Estimated by a model fitted to DFT

We ran ML-r²SCAN+rVV10 on P63/mmc Mg(0001) on P63mc GaN(0001)A (remark: this method failed a lab check: work of separation) and found that its ideal work of separation is 2.7 J/m². When the Imma SiB₃(110)/Fdd2 Ba₃P₄(010) interface is calculated with ML-r²SCAN+rVV10, the ideal work of separation is 1.7 J/m². When the Ccce AuSn₄(001)/P6₃/mmc Hf(0001) interface is calculated with ML-r²SCAN+rVV10, the ideal work of separation is 2.9 J/m². When the Pa-3 MgSe₂(100)/Fm-3m KCl(100) interface is calculated with ML-r²SCAN+rVV10, the ideal work of separation is 0.3 J/m². We ran ML-r²SCAN+rVV10 on I4/mcm Co2B(211) on Fm-3m Fe3Al(110) and found that its ideal work of separation is 4.5 J/m². We ran ML-r²SCAN+rVV10 on Im-3m Nb(111) on Fm-3m Li3Sb(111) (remark: this method failed a lab check: work of separation) and found that its ideal work of separation is 1.8 J/m². We ran ML-r²SCAN+rVV10 on I4/mcm Hf2Si(101) on Pm-3m MgAu(100) and found that its ideal work of separation is 3.1 J/m². When Co(0001) deposited on C-terminated W₂C(110) is calculated with ML-r²SCAN+rVV10 (remark: this method has passed no lab check, and failed one on pairs that react), the ideal work of separation is 3.5 J/m². When the I4/mmm WSi₂(101)/Pnnm CaCl₂(100) interface is calculated with ML-r²SCAN+rVV10 (remark: this method failed a lab check: work of separation), the ideal work of separation is 0.4 J/m². When R-3m Ba2PCl(01-12) on F-43m GaP(111)B is calculated with ML-r²SCAN+rVV10, the ideal work of separation is 1.1 J/m². We ran ML-r²SCAN+rVV10 on Pm-3m ScRh3(110) on R-3m RbLaS2(10-11) (remark: this method failed a lab check: work of separation) and found that its ideal work of separation is 1.2 J/m². We ran ML-r²SCAN+rVV10 on the Pnma CoB(110)/Fd-3m Ge(110) interface (remark: this method failed a lab check: work of separation) and found that its ideal work of separation is 3.2 J/m². When the P6/mmm LaCu₂(10-10)/R-3m Sb(0001) interface is calculated with ML-r²SCAN+rVV10, the ideal work of separation is 1.7 J/m². We ran ML-r²SCAN+rVV10 on the Fm-3m HgPo(100)/Fm-3m ZrC(100) interface and found that its ideal work of separation is 1.2 J/m². When Cmce Bi2TeO6(110) on I-42d AgAlSe2(110) is calculated with ML-r²SCAN+rVV10, the ideal work of separation is 1.2 J/m². When Cmcm YGe(111) on I41/amd SrCu2O2(100) is calculated with ML-r²SCAN+rVV10 (remark: this method failed a lab check: work of separation), the ideal work of separation is 1.4 J/m².